Estimates for ideal, clean interfaces

Calculations on Ce(111) on CaF2(111) (fluorite structure) with ML-predicted r2SCAN+rVV10 (remark: this method failed a lab check: a work of adhesion's change between two substrates) yield a work of separation W_sep of 0.66 J/m^2.
With ML-predicted r2SCAN+rVV10, we obtain for cubic Ta(110)/cubic LaPb₃(111) a work of separation W_sep of 2.53 J/m^2.
With ML-predicted r2SCAN+rVV10, we obtain for I4/mmm Bi2O2Te(112) on R3m GeTe(11-20) a work of separation W_sep of 0.53 J/m^2.
Calculations on cubic CoGa(111)/cubic PtSn₂(111) with ML-predicted r2SCAN+rVV10 yield a work of separation W_sep of 2.22 J/m^2.
Calculations on orthorhombic PdSi(101)/cubic HoTe(100) with ML-predicted r2SCAN+rVV10 yield a work of separation W_sep of 1.75 J/m^2.
Calculations on cubic Mo(110)/tetragonal Y₂BiO₂(103) with ML-predicted r2SCAN+rVV10 yield a work of separation W_sep of 2.24 J/m^2.
Calculations on Al(111) on N-ended Ti3AlN(111) (antiperovskite structure) with ML-predicted r2SCAN+rVV10 (remark: this method has passed no lab check, and failed one on pairs that react) yield a work of separation W_sep of 2.26 J/m^2.
With ML-predicted r2SCAN+rVV10, we obtain for the Li-terminated LiAlO₂(101)–Os(0001) interface (remark: this method failed a lab check: a work of adhesion's change between two substrates) a work of separation W_sep of 0.89 J/m^2.